Predictions of a model fitted to DFT for known or invented materials (not simulated directly):

Formula  Symmetry  Method  Remark  Result
Lu6Zn7Hg8S24  Cm, No. 8  ML-r2SCAN+rVV10, quasi-harmonic to first order  -  average linear CTE at 300 K (r2SCAN) 6 ×10⁻⁶ K⁻¹
Hf2Mn2FeF15  P-1, No. 2  ML-r2SCAN+U  without LO-TO splitting  highest optical phonon frequency at Γ 642 cm⁻¹